Estimated by a model fitted to DFT

Within ML-estimated HSE06, a C–vacancy defect pair (C_O–Vac_Al) in α-Al2O3 (space group R-3c) is found to have a binding energy (positive if they attract) (between neutral defects) of 7.72 eV.
Within estimated HSE06, a Cd–vacancy defect pair (Cd_Mg–Vac_O) in B1 MgO is found to have a binding energy (positive if they attract) (Cd_Mg(0) + v_O(+2) → Cd_Mg–v_O(+2)) of 0.36 eV.